ML-DFT-r2SCAN gives CoY6Te2 (#189) an intrinsic resistivity at 300 K of 147 uOhm cm.
ML-DFT-HSE06 gives Ca4PtTiO8 (C2/m) a predicted E_gap of 3.36 eV.
ML-r2SCAN+rVV10 with HSE06 band edges predicts that Fm-3m ZrO2(110) on R-3m CsICl2(01-12) has a VBO (ZrO2 relative to CsICl2) of 0.09 eV.
ML-DFT-r2SCAN predicts that La2CaSi2 (#127) has an orientation-averaged linear expansion coefficient α(300 K) of 11.1 ×10⁻⁶ K⁻¹.
ML-DFT-r2SCAN gives Ni3Mn3Rb2K4O12 (#6) a heat of formation of -1.71 eV per atom.
an ML model of the study of adsorption in HSE06+D4 (starting from r2SCAN's structures) predicts that the (102) surface of MoSi2 (Pnma) has a H adsorption energy (HSE06+D4) of -0.57 eV.
an ML model of a dielectric-dependent hybrid + spin-orbit coupling gives β-Al0.25Ga1.75O3/β-Ga2O3 on β-Al0.5In0.5GaO3(−201) (remark: this method failed a lab check) a CBO (β-Ga2O3 relative to β-Al0.25Ga1.75O3) of -0.16 eV.
ML-DFT-HSE06 predicts that Tl2KPu3O12 (P21) has a predicted E_gap of 2.35 eV.